{"formula": "SrTe(100)/Sr2Ta2O7(010)", "xc": "ML-r2SCAN+rVV10 with HSE06 band edges", "conduction-band offset (SrTe minus Sr2Ta2O7) [eV]": 1.21}
{"formula": "BaSe(100)/Cs2SnCl6(110)", "xc": "ML-r2SCAN+rVV10 with HSE06 band edges", "conduction-band offset (BaSe minus Cs2SnCl6) [eV]": 2.04}
{"formula": "SrCaSi(001)/Ba2ZrO4(001)", "xc": "ML-r2SCAN+rVV10 with HSE06 band edges", "conduction-band offset (SrCaSi minus Ba2ZrO4) [eV]": 0.07}
{"formula": "R-3 NaBiO3(0001) on Cmc21 SrBi2Ta2O9(100)", "xc": "ML-r2SCAN+rVV10 with HSE06 band edges", "conduction-band offset (NaBiO3 minus SrBi2Ta2O9) [eV]": -1.46}
{"formula": "BiF3(010)/BaB2Se6(001)", "xc": "ML-r2SCAN+rVV10 with HSE06 band edges", "conduction-band offset (BiF3 minus BaB2Se6) [eV]": -0.17}
{"formula": "Pcca BiGaO3(010) on P63/mmc K3P(10-10)", "xc": "ML-r2SCAN+rVV10 with HSE06 band edges", "conduction-band offset (BiGaO3 minus K3P) [eV]": -0.08}
{"formula": "c-BN(100)/cubic LaAlO3(100)", "xc": "ML-r2SCAN+rVV10 with HSE06 band edges", "conduction-band offset (BN minus LaAlO3) [eV]": 2.95}
{"formula": "CsPbCl3(110)/CuInS2(110)", "xc": "ML-r2SCAN+rVV10 with HSE06 band edges", "conduction-band offset (CsPbCl3 minus CuInS2) [eV]": 0.02}
{"formula": "KPrO2(0001)/PbBr2(101), lattice match 2", "xc": "ML-r2SCAN+rVV10 with HSE06 band edges", "remark": "4f levels left out", "conduction-band offset (KPrO2 minus PbBr2) [eV]": 3.45}
{"formula": "NdOBr(001)/Si(100), lattice match 3", "xc": "ML-r2SCAN+rVV10 with HSE06 band edges", "remark": "4f levels left out", "conduction-band offset (NdOBr minus Si) [eV]": 1.61}
{"formula": "hexagonal CdSe(11-20)/CaMoO4(001)", "xc": "ML-r2SCAN+rVV10 with HSE06 band edges", "conduction-band offset (CdSe minus CaMoO4) [eV]": -0.83}
{"formula": "RbLaO2(0001)/cubic HfO2(111)", "xc": "ML-r2SCAN+rVV10 with HSE06 band edges", "conduction-band offset (RbLaO2 minus HfO2) [eV]": 3.83}
{"formula": "I4/mcm BaTe2(112) on C2/m As2Te3(001)", "xc": "ML-r2SCAN+rVV10 with HSE06 band edges", "conduction-band offset (BaTe2 minus As2Te3) [eV]": 0.73}
{"formula": "KDyS2(10-11)/cubic CdSe(100)", "xc": "ML-r2SCAN+rVV10 with HSE06 band edges", "remark": "4f levels left out", "conduction-band offset (KDyS2 minus CdSe) [eV]": 1.00}
{"formula": "AgCu2PS4(010)/6H SiC(10-10)", "xc": "ML-r2SCAN+rVV10 with HSE06 band edges", "conduction-band offset (AgCu2PS4 minus SiC) [eV]": 0.32}
{"formula": "CeO2(110)/SrMg2Bi2(10-11)", "xc": "ML-r2SCAN+rVV10 with HSE06 band edges", "conduction-band offset (CeO2 minus SrMg2Bi2) [eV]": -0.63}
{"formula": "hexagonal GaN(11-20)/AlAsO4(01-12)", "xc": "ML-r2SCAN+rVV10 with HSE06 band edges", "conduction-band offset (GaN minus AlAsO4) [eV]": -0.75}
{"formula": "WSe2(0001)/Sr2Sn(101)", "xc": "ML-r2SCAN+rVV10 with HSE06 band edges", "conduction-band offset (WSe2 minus Sr2Sn) [eV]": 0.03}
{"formula": "AgGaS2(101)/BaAgP(10-10), lattice match 2", "xc": "ML-r2SCAN+rVV10 with HSE06 band edges", "conduction-band offset (AgGaS2 minus BaAgP) [eV]": -0.09}
{"formula": "SrTiO3(100)/4H SiC(0001)A", "xc": "ML-r2SCAN+rVV10 with HSE06 band edges", "conduction-band offset (SrTiO3 minus SiC) [eV]": -1.68}
{"formula": "Cu2O(110)/TiO2(100) [P4_2/mnm]", "xc": "ML-r2SCAN+rVV10 with HSE06 band edges", "conduction-band offset (Cu2O minus TiO2) [eV]": 0.74}
{"formula": "rhombohedral InSe(0001)/CdCl2(0001)", "xc": "ML-r2SCAN+rVV10 with HSE06 band edges", "conduction-band offset (InSe minus CdCl2) [eV]": -0.58}
{"formula": "Pbca ZnSb(010) on I4/mmm Ca2ZnN2(001)", "xc": "ML-r2SCAN+rVV10 with HSE06 band edges", "conduction-band offset (ZnSb minus Ca2ZnN2) [eV]": -0.71}
{"formula": "ZnFe2O4(100)/BaSnO3(110)", "xc": "ML-r2SCAN+rVV10 with HSE06 band edges", "conduction-band offset (ZnFe2O4 minus BaSnO3) [eV]": 1.05}
{"formula": "CuAlS2(101)/Bi2TeO6(010)", "xc": "ML-r2SCAN+rVV10 with HSE06 band edges", "conduction-band offset (CuAlS2 minus Bi2TeO6) [eV]": 2.10}
{"formula": "BP(110)/ZrSe2(0001)", "xc": "ML-r2SCAN+rVV10 with HSE06 band edges", "conduction-band offset (BP minus ZrSe2) [eV]": 0.90}
{"formula": "P21/c La2Si2O7(011) on R-3 Y6WO12(01-12)", "xc": "ML-r2SCAN+rVV10 with HSE06 band edges", "conduction-band offset (La2Si2O7 minus Y6WO12) [eV]": 2.17}
{"formula": "LaOBr(001)/CuCl(111)A", "xc": "ML-r2SCAN+rVV10 with HSE06 band edges", "conduction-band offset (LaOBr minus CuCl) [eV]": 0.47}
{"formula": "P-42m AgIn5Se8(001) on P4mm BaTiO3(100)", "xc": "ML-r2SCAN+rVV10 with HSE06 band edges", "conduction-band offset (AgIn5Se8 minus BaTiO3) [eV]": -1.14}
{"formula": "LiI(100)/LiNbO2(0001)", "xc": "ML-r2SCAN+rVV10 with HSE06 band edges", "conduction-band offset (LiI minus LiNbO2) [eV]": -0.86}
{"formula": "P42/mnm SnO2(101) on Pc Ag2ZnSiS4(010)", "xc": "ML-r2SCAN+rVV10 with HSE06 band edges", "conduction-band offset (SnO2 minus Ag2ZnSiS4) [eV]": -2.06}
{"formula": "Cu2HgSiTe4(110)/SiGe(110)", "xc": "ML-r2SCAN+rVV10 with HSE06 band edges", "conduction-band offset (Cu2HgSiTe4 minus SiGe) [eV]": -0.53}